ML estimates for known or invented materials (not first-principles results):

a-Si0.97Zn0.03O1.97 was studied in ML-r²SCAN with HSE06's shift (remark: a learned potential made the glass; this method failed a lab check), where its predicted Tauc band gap equals 7.4 eV.
a solid solution of lead in silver at a temperature of 600 K was studied in ML-r2SCAN, where its free energy of solute segregation to grain boundaries equals -0.3 eV.
The (010) face of VAgAs2S6 in P2/c, #13 (from the bulk band edges) was studied in ML-HSE06, where its ionization potential (IP) equals 6.1 eV.
monolayer PtTe2 on Sc(0001) was studied in ML-r²SCAN+rVV10 with HSE06 band edges (remark: this method failed a lab check), where its Schottky barrier height for electrons equals 1.0 eV.